Estimated by a model fitted to DFT

{"compound": "Fm-3m Co (100) grown on Pm-3m SmRh (100)", "method": "ML-predicted r2SCAN+rVV10", "work of interfacial separation [J/m²]": 3.8}
{"compound": "Pm-3m MgAu(110) on I4/mcm Mo5Si3(110)", "method": "ML-predicted r2SCAN+rVV10", "work of interfacial separation [J/m²]": 2.6}